ML estimates:

When Bi6NbO14Ta (#20) is calculated with ML-HSE06, the ion-clamped dielectric constant is 5.51.
When AlCGeN (#31) is calculated with ML-r²SCAN, the r2SCAN high-frequency relative permittivity is 5.72.
When Fe2Ga2O7Sr (#155) is calculated with ML-r²SCAN, the ion-clamped dielectric constant is 3.42.
When AsBiCaMgO6 (#62) is calculated with ML-r²SCAN, the ion-clamped dielectric constant is 3.60.
When AsGaGe6 (#81) is calculated with ML-r²SCAN, the ion-clamped dielectric constant is 16.6.
When scandium orthoniobate (#30) is calculated with ML-r²SCAN, the ion-clamped dielectric constant is 4.98.
When O6Ta2Te (#12) is calculated with ML-r²SCAN+U and HSE06, the ion-clamped dielectric constant is 5.09.
When O6Sc2SnZn (#150) is calculated with ML-HSE06, the ion-clamped dielectric constant is 3.95.
We ran ML-HSE06 on Lu2O13Po5 (#119) and found that its ion-clamped dielectric constant is 5.43.
When CsTi2SbO6 (P-3) is calculated with ML-r²SCANh, the ion-clamped dielectric constant is 3.39.
We ran ML-r²SCAN on Ba4MgO5SZn (#71) and found that its ion-clamped dielectric constant is 4.30.
We ran ML-r²SCAN on InGaAl2Sb4 (P-42m) and found that its r2SCAN high-frequency relative permittivity is 12.5.